Estimates, from a fitted model

# ML-estimated elastic stiffness c_44 [GPa]; ML-estimated volume per atom [Å³]; ML-estimated volume modulus [gigapascals]
Pt13Y (Fm-3c) | 79 16.2 252
rhombohedral Br3N (R-3) | 4.63 29 8.1
C0.06Zr0.94N0.91 | 154 11.9 239
Dy0.75Tb0.25 | 22.5 31 39.8
Mn1.2Sn2.8 | 35.3 21 60
Ge0.1Al0.9 | 32.2 16.8 76
Ga0.8Ni0.03Co6.29Mn0.88 | 135 11.7 161
Sn0.9824Te0.25Se0.75 | 19.5 29 38.8